Estimates from a network trained on simulations for real and hypothetical materials

We ran ML-r2SCAN+rVV10 on the Au(001)/Sr₂TiO₄(001) (K2NiF4 structure) interface (remark: this method failed a lab check) and found that its ideal work of separation (W_sep) is 0.91 J/m^2.
When Ru(0001) on KBr(001) (rock salt structure) is calculated with ML-r2SCAN+rVV10 (remark: this method failed a lab check), the ideal work of separation (W_sep) is 0.51 J/m^2.
When the Pt₃Sn(111)/BP(110) (zinc blende structure) interface is calculated with ML-r2SCAN+rVV10 (remark: this method failed a lab check), the ideal work of separation (W_sep) is 2.45 J/m^2.
We ran ML-r2SCAN+rVV10 on the Ta(110)/BeO(10−10) (wurtzite structure) interface (remark: this method failed a lab check) and found that its ideal work of separation (W_sep) is 1.12 J/m^2.
When the Zn(0001)/Sr-terminated SrHfO₃(010) (orthorhombic perovskite structure) interface is calculated with ML-r2SCAN+rVV10 (remark: this method failed a lab check), the ideal work of separation (W_sep) is 0.83 J/m^2.
We ran ML-r2SCAN+rVV10 on the Re(0001)/ZnTiO₃(10−14) (ilmenite structure) interface (remark: this method failed a lab check) and found that its ideal work of separation (W_sep) is 1.69 J/m^2.
When the Al₃Sc(111)/MgCO₃(10−14) (calcite structure) interface is calculated with ML-r2SCAN+rVV10 (remark: this method failed a lab check), the ideal work of separation (W_sep) is 0.46 J/m^2.
We ran ML-r2SCAN+rVV10 on the Sr(001)/C-terminated WC(0001) (tungsten carbide structure) interface (remark: this method failed a lab check) and found that its ideal work of separation (W_sep) is 3.14 J/m^2.
When Mo(110) on VSi2(11−21) (C40 structure) is calculated with ML-r2SCAN+rVV10 (remark: this method failed a lab check), the ideal work of separation (W_sep) is 4.57 J/m^2.
When Pd(001) on Pd2Si(10−11) (Fe2P structure) is calculated with ML-r2SCAN+rVV10 (remark: this method failed a lab check), the ideal work of separation (W_sep) is 3.34 J/m^2.
We ran ML-r2SCAN+rVV10 on the Pt(001)/MoSi-terminated Mo₃Si(001) (A15 structure) interface (remark: this method failed a lab check) and found that its ideal work of separation (W_sep) is 4.99 J/m^2.
We ran ML-r2SCAN+rVV10 on the Y(0001)/LaScO₃(001) (orthorhombic perovskite structure) interface (remark: this method failed a lab check) and found that its ideal work of separation (W_sep) is 1.90 J/m^2.